Surrogate-model predictions

We ran surrogate r2SCAN+rVV10 on the interface between Al(001) and tungsten carbide-structured MoC(10−11) (remark: this method has passed no lab check, and failed one on pairs that react) and found that its W_sep is 3.36 J/m^2. We ran surrogate r2SCAN+rVV10 on the interface between Al(001) and orthorhombic perovskite-structured LaGaO3(120) (remark: this method failed a lab check: a work of adhesion's change between two substrates) and found that its W_sep is 1.34 J/m^2.